Machine-learning estimates, not calculations

When Na on Si's site next to interstitial vanadium (V, which isn't a vacancy) in beta-Si3N4 in P63/m is calculated with ML-predicted HSE (remark: shallow levels aren't counted), the (2-/3-) level relative to the valence band maximum is 5.62 eV. We ran ML-estimated HSE on a complex of gallium-site yttrium and indium-site barium in indium gallium zinc oxide in P2/m, #10 (an ordered alloy) (remark: shallow levels aren't counted) and found that its (+/0) level relative to the valence band maximum is 0.53 eV. We ran estimated HSE on a complex of silicon-site selenium and germanium-site oxygen in zinc-blende SiGe in F-43m, #216 (an ordered alloy) (remark: shallow levels aren't counted) and found that its (2+/+) level relative to the valence band maximum is 0.31 eV. When a complex of nitrogen-site silicon and gallium-site phosphorus in gallium mononitride is calculated with ML-predicted HSE (remark: shallow levels aren't counted), the (3+/2+) level relative to the valence band maximum is 0.17 eV. When a complex of the manganese interstitial and lanthanum-site rhenium in A-type lanthanum(III) oxide is calculated with estimated HSE (remark: shallow levels aren't counted), the (3-/4-) level relative to the valence band maximum is 5.29 eV. We ran ML-predicted HSE on As on O's site next to In on Hf's site in monoclinic HfO2 in P21/c (remark: shallow levels aren't counted) and found that its (6+/4+) level relative to the valence band maximum is 1.02 eV. When W on Y's site next to Zn on Y's site in cubic Y2O3 in Ia-3 is calculated with surrogate HSE (remark: shallow levels aren't counted), the (2+/+) level relative to the valence band maximum is 2.65 eV. When interstitial C next to interstitial H in alpha-quartz GeO2 in P3121 is calculated with ML-estimated HSE (remark: shallow levels aren't counted), the (0/-) level relative to the valence band maximum is 4.42 eV. We ran surrogate HSE on a complex of the beryllium interstitial and zirconium-site titanium in m-zirconium oxide (remark: shallow levels aren't counted) and found that its (0/-) level relative to the valence band maximum is 4.66 eV. When a complex of oxygen-site tellurium and oxygen-site carbon in hafnium zirconate in Pc, #7 (an ordered alloy) is calculated with ML-HSE (remark: shallow levels aren't counted), the (6+/4+) level relative to the valence band maximum is 2.55 eV. When As on Si's site next to Mg on Si's site in 4H-SiC in P63mc is calculated with ML-HSE (remark: shallow levels aren't counted), the (0/-) level relative to the valence band maximum is 0.8 eV. We ran surrogate HSE on N on F's site next to a vacancy of Ca in CaF2 in Fm-3m (remark: shallow levels aren't counted) and found that its (3-/4-) level relative to the valence band maximum is 5.99 eV. We ran ML-predicted HSE on N on As's site next to Na on Ga's site in zinc-blende GaAs in F-43m (remark: shallow levels aren't counted) and found that its (0/-) level relative to the valence band maximum is 0.1 eV. We ran ML-HSE on a complex of the sodium interstitial and the cobalt interstitial in elemental silicon (remark: shallow levels aren't counted) and found that its (2+/+) level relative to the valence band maximum is 0.71 eV. We ran ML-estimated HSE on a complex of the hydrogen interstitial and oxygen-site nitrogen in antiferrodistortive strontium titanium oxide (remark: shallow levels aren't counted) and found that its (4+/2+) level relative to the valence band maximum is 1.46 eV. We ran ML-HSE on La on Al's site next to La on Al's site in theta-Al2O3 in C2/m (remark: shallow levels aren't counted) and found that its (2+/+) level relative to the valence band maximum is 0.33 eV. We ran ML-HSE on a complex of the copper interstitial and the oxygen vacancy in zinc monoxide (remark: shallow levels aren't counted) and found that its (4+/3+) level relative to the valence band maximum is 0.06 eV. When a complex of nitrogen-site tellurium and aluminum-site silver in aluminium nitride is calculated with estimated HSE (remark: shallow levels aren't counted), the (2+/+) level relative to the valence band maximum is 0.89 eV. When a vacancy of Ge next to interstitial Cu in diamond-cubic Ge in Fd-3m is calculated with ML-HSE (remark: shallow levels aren't counted), the (-/2-) level relative to the valence band maximum is 0.39 eV. When a complex of molybdenum-site titanium and molybdenum-site tin in 2H-molybdenum(IV) sulfide is calculated with ML-predicted HSE (remark: shallow levels aren't counted), the (2-/3-) level relative to the valence band maximum is 1.25 eV. When a complex of the lithium interstitial and the oxygen vacancy in α-quartz silicon(IV) oxide in P3221, #154 is calculated with surrogate HSE (remark: shallow levels aren't counted), the (0/-) level relative to the valence band maximum is 6.63 eV. We ran estimated HSE on a complex of the vanadium interstitial and indium-site beryllium in indium monophosphide (remark: shallow levels aren't counted) and found that its (+/0) level relative to the valence band maximum is 1.03 eV. We ran ML-estimated HSE on a complex of the fluorine interstitial and gallium-site magnesium in gallium monophosphide (remark: shallow levels aren't counted) and found that its (0/2-) level relative to the valence band maximum is 0.86 eV. We ran ML-HSE on a complex of the potassium interstitial and a sulfur substitutional in diamond (carbon) (remark: shallow levels aren't counted) and found that its (+/0) level relative to the valence band maximum is 3.54 eV. We ran estimated HSE on a complex of zinc-site tungsten and zinc-site aluminum in zinc monoselenide (remark: shallow levels aren't counted) and found that its (3+/2+) level relative to the valence band maximum is 0.77 eV. We ran ML-HSE on a complex of gallium-site lutetium and gallium-site lithium in monoclinic gallia (remark: shallow levels aren't counted) and found that its (0/-) level relative to the valence band maximum is 1.53 eV. When a complex of the beryllium interstitial and tin-site zinc in rutile tin(IV) oxide is calculated with estimated HSE (remark: shallow levels aren't counted), the (+/0) level relative to the valence band maximum is 0.43 eV. We ran ML-predicted HSE on a complex of the cobalt interstitial and boron-site yttrium in h-boron nitride in P63/mmc, #194 (remark: shallow levels aren't counted) and found that its (0/-) level relative to the valence band maximum is 4.91 eV.